ML estimates for real and hypothetical materials (not first-principles results)

[ML-DFT-r2SCAN] Pt₂Nd₃Se₈I (C2/c), at T = 300 K: isotopically pure lattice thermal conductivity = 1.0 W/(m K)
[ML-r2SCAN+rVV10] Au(001) bonded to Al-terminated Ta₂AlC(0001) (remark: this method failed a lab check): work of separation = 3.5 J/m²
[ML-DFT-r2SCAN] Mn (Fm-3m), Cr in dilute solid solution: heat of solution from its element = -0.1 eV
[ML-DFT-PBEsol] Ga₃Y (Pm-3m), neutral V_Ga defect, Ga-rich conditions: formation energy = 0.8 eV
[an ML model of a learned potential] amorphous Si42Al31Sc18La9 oxynitride with 11% N: density = 3.2 g/cm³
[ML-r2SCAN+rVV10] non-crystalline In–Ge–Te (19 at.% In, 35 at.% Ge and 46 at.% Te) (remark: a learned potential made the glass): density = 5.7 g/cm³
[ML-DFT-r2SCAN] NaCs₂PO₄ (Pmn2₁): formation energy = -2.3 eV per atom
[ML-r2SCAN+rVV10] bilayer Nb3SiTe6 (remark: this method failed a lab check): work of separation = 0.36 J/m²
[ML-r2SCAN+rVV10] non-crystalline Hf₀.₃₈La₀.₃₃Al₀.₂₉Ox (remark: a learned potential made the glass): density = 6.8 g/cm³
[ML-DFT-r2SCAN] K2Se2O5 (Pnna), (100) surface: surface energy = 0.2 J/m²
[ML-DFT-HSE06] CaSrAs₂S₇ (P6/mmm): electronic permittivity = 4.7
[ML-DFT-HSE06] Ta₂RaO₆ (P2₁/c): predicted band gap = 4.8 eV
[ML-r2SCAN+rVV10 with HSE06 band edges] Re(0001) bonded to NaTaO₃(120): electron barrier = 0.3 eV
[ML-DFT-HSE06] Sr₃SiO₅(001) (P4/nmm), from the bulk band edges: ionization potential = 3.3 eV
[ML-DFT-r2SCAN] Pd₃Mg₆Pr₂ (P-62m), Pd–Mg antisite pair, charge: 0: energy to exchange two nearby atoms = 0.8 eV
[ML-r2SCAN+rVV10] Pnma Sr₃GeO(100)/I-42d ZnGeP₂(110) interface (remark: this method failed a lab check): work of separation = 1.4 J/m²
[ML-r2SCAN with HSE06 band edges] NbB2 on H-terminated diamond(110) (remark: this method failed a lab check): electron barrier = 4.9 eV
[ML-DFT-r2SCAN] GaY (P-4m2): resistivity at 300 K = 53 μΩ cm
[ML-DFT-r2SCAN] amorphous SiO₂/HfO₂ stack with an oxide layer whose cations are 75% bismuth and 25% radium (remark: a learned potential made the glass; this method failed a lab check; the HfO2 is largely crystalline): threshold shift = -1.02 V
[ML-r2SCAN+U+rVV10] V₂NaSbOF₁₄ (Cc): bulk modulus = 18 GPa
[ML-r2SCAN with HSE06 band edges] IrSi–ZnO(000-1) interface (remark: this method failed a lab check): electron barrier = 0.2 eV
[ML-r2SCAN+rVV10] ScIn2Se4I (Pnma): hole mass = 1.3 m_e
[ML-r2SCAN+rVV10 with HSE06 band edges] I4/mmm Ba₄As₂O(001) covered by Pnma MoO₃(100), fit 2: valence offset (film less substrate) = -2.8 eV
[ML-r2SCAN+rVV10] non-crystalline Al-Hf-O-N (cation ratio Al:Hf = 55:45, N/(N+O) = 0.28) (remark: a learned potential made the glass): Young's modulus = 166 GPa
[ML-r2SCAN+rVV10] 2L-Co₂WSe₄ (remark: this method failed a lab check): work of separation = 0.34 J/m²
[ML-DFT-r2SCAN] Mo₂As₂₄O₄₁(011) (P222): ionization potential = 5.8 eV
[ML-DFT-r2SCAN] Fe₂TaZr₆B₂ (Cmcm): predicted band gap = 0.0 eV
[ML-DFT-r2SCAN] amorphous Ta71Si25Fe4 oxide (remark: a learned potential made the glass): static dielectric constant = 13
[ML-DFT-r2SCAN] Sr2Ge2AsP3 (C2): static dielectric constant = 19
[ML-DFT-r2SCAN] solid solution of nitrogen in ruthenium at a temperature of 750 K: free energy of segregation to grain boundaries = -1.1 eV
[an ML model of a learned potential] non-crystalline Si₀.₅₃La₀.₄₄Ta₀.₀₃Ox: density = 4.4 g/cm³
[ML-DFT-r2SCAN] AlCaSi (P-6m2), neutral V_Ca defect, Ca-rich conditions: formation energy = 2.1 eV